Estimates from a network trained on simulations for known or invented materials

With ML-r²SCAN, we obtain for Zr3Pd3Bi4 (I-43d) a hole mass of 1.42 m_e.
Calculations on monoclinic Ni3Rb2GeSe5 (P21/c) with ML-r2SCAN+rVV10 yield a hole mass of 5.0 m_e.
With ML-r²SCAN, we obtain for Th2N2Se (P63/mmc) a hole mass of 0.82 m_e.
With ML-r²SCAN, we obtain for tetragonal K2H2S (I4/mmm) a hole mass of 3.5 m_e.
Calculations on tetragonal C2H10Cl2N2Se (P4/mnc) with ML-r2SCAN+rVV10 yield a hole mass of 2.06 m_e.
With ML-r2SCAN+rVV10, we obtain for orthorhombic AgCuBa5Ge2As6 (Amm2) a hole mass of 0.80 m_e.
Calculations on orthorhombic HgC4S2H4Br2 (Imma) with ML-r2SCAN+rVV10 yield a hole mass of 2.16 m_e.
With ML-r2SCAN+U, we obtain for tetragonal ThPb2O4 (P4/nmm) a hole mass of 1.60 m_e.
Calculations on monoclinic CsN3Te2O4 (P21/c) with ML-r²SCAN yield a hole mass of 3.15 m_e.
Calculations on monoclinic FrBrO2 (P21/c) with ML-r²SCAN yield a hole mass of 5.1 m_e.
Calculations on orthorhombic MoMnSeO6 (P21212) with ML-r2SCAN+U yield a hole mass of 7.3 m_e.
Calculations on YInH2O4 (Pmmn) with ML-r²SCAN yield a hole mass of 2.51 m_e.
With ML-r2SCAN+rVV10, we obtain for orthorhombic MnGdRbSe3 (Cmcm) a hole mass of 2.85 m_e.
With ML-r²SCAN, we obtain for monoclinic SnBa3Ge3Se (C2/c) a hole mass of 1.08 m_e.
With ML-r²SCAN, we obtain for rhombohedral Gd3Ca3LiSi6O20 (R-3) a hole mass of 11.3 m_e.
Calculations on monoclinic FrSeO2Cl (P21/m) with ML-r2SCAN+rVV10 yield a hole mass of 1.07 m_e.